A fitted model's guesses for real and hypothetical materials (not first-principles results)

When ZrCr2 on InAlAs2(110) is calculated with ML-r2SCAN with HSE06 band edges (remark: this method failed a lab check), the ΦBn is 0.40 eV.

We ran ML-PBEsol on LaSc₃O₆ (111) (Ia3̄) and found that its γ_surf is 0.79 J/m2.

When ScZn on BeTe(110) is calculated with ML-r²SCAN, the energy per unit interface area is -0.34 J/m2.

We ran ML-r2SCAN+rVV10 with HSE06 band edges on monolayer BiOBr on Pt(111) (remark: this method failed a lab check) and found that its ΦBn is 0.19 eV.

When pyrope garnet Mg₃Al₂Si₃O₁₂ is calculated with ML-r²SCAN, the bulk elastic modulus is 173 GPa.

We ran ML-r²SCAN on CGSe (102) (I4̄2d) (from the bulk band edges) and found that its valence band maximum below the vacuum level is 5.03 eV.

We ran ML-r2SCAN+U+rVV10 on CsAgMnCl₄ (P2₁/m) and found that its average electron effective mass is 0.49 m_e.

When I41/a SrZnF4(001) on I41/a BaWO4(001) is calculated with ML-r2SCAN+rVV10 (remark: this method failed a lab check), the interfacial work of separation is 1.01 J/m2.